README: all listed values are machine-learned estimates of what the stated method would give and should not be cited as calculations or measurements. Some random noise has been added.

Q: What is the estimated HSE06 overall binding energy for a vacancy whose nearest neighbours include one Sb and two Be in diamond cubic silicon (remark: all defects neutral)? A: 4.7 eV.
For the segregation energy (dopant energy at the best interface site minus that inside the semiconductor) for one Ge atom in place of a host Si atom located at the Si(100)/Pd3B boundary (remark: an idealized interface), the estimated r2SCAN value is about -0.3 eV.
If you need the relaxed work of separation (cost per unit area of detaching the film, with the impurity on the more favourable face) for Pd(111) bonded to MoO2(-101) with 13.6 atoms of F per square nanometre in between (remark: this method has passed no lab check, and failed one on pairs that react), estimated r2SCAN+rVV10 gives 1.7 J m⁻².
The capture energy (drop in energy on adding one neutral interstitial to the neutral cluster) that estimated HSE06 assigns to Ni at an interstitial site bound to a monovacancy with four Al substituted in its first shell in α-Ge is 1.8 eV.
Here the interface segregation energy (lowest-energy interface site minus semiconductor bulk site) for the Ti_i defect sitting between the LaSi2 film and the SiGe(100) surface (remark: an idealized interface) is given by estimated r2SCAN as -2.41 eV.
Note on the Ag interstitial at the Lu/SiGe(110) interface (remark: an idealized interface): segregation energy (negative when the best interface site is more stable than a site inside the semiconductor) with estimated r2SCAN is about -2.4 eV.
Evaluating the bulk-to-interface transfer energy (dopant energy at the best interface site minus that in the semiconductor) for substitutional P at the interface between Nb3Rh (relaxed from COD 1538197) and Si(100) (remark: an idealized interface) with estimated r2SCAN gives about -0.4 eV.
At the estimated r2SCAN+rVV10 level, the film-substrate work of separation (including relaxation, with the impurity remaining on the surface where it is more stable) for the interface between Nb(110) and Pb-ended PbTiO3(100) containing 3.1e14 atoms/cm² of S (remark: this method failed a lab check: a work of adhesion's change between two substrates) is 0.45 J m⁻².
